Surrogate-model predictions

Crystal & Theory & Remark & Work of separation W$_{sep}$ [J m-2] \\
\hline
SnO$_{2}$(110) with a BaAg$_{2}$(011) overlayer & ML-estimated r2SCAN+rVV10 & this method failed a lab check: work of separation & 1.6 \\
YGe$_{3}$(010) with a ScPt$_{3}$(110) overlayer & ML-estimated r2SCAN+rVV10 & - & 4.4 \\
Zr$_{3}$Te(110) with a V$_{3}$B$_{2}$(201) overlayer & ML-estimated r2SCAN+rVV10 & - & 4.3 \\
Sr(001) on a LaScO$_{3}$(001) (orthorhombic perovskite structure) substrate & ML-estimated r2SCAN+rVV10 & this method failed a lab check: a work of adhesion's change between two substrates & 0.8 \\
SnO$_{2}$(110) with a Ba$_{2}$PCl(10$\bar{1}$4) overlayer & ML-estimated r2SCAN+rVV10 & - & 1.4 \\
Bi$_{2}$Al$_{4}$O$_{9}$(100) with a CoCr$_{2}$O$_{4}$(110) overlayer & ML-estimated r2SCAN+rVV10 & - & 1.5 \\
InTaO$_{4}$(010) with a Ge$_{2}$As$_{2}$Te$_{5}$(0001) overlayer & ML-estimated r2SCAN+rVV10 & - & 0.5 \\
Li$_{3}$N(11$\bar{2}$0) with a Ru$_{7}$B$_{3}$(0001) overlayer & ML-estimated r2SCAN+rVV10 & this method failed a lab check: work of separation & 3.3 \\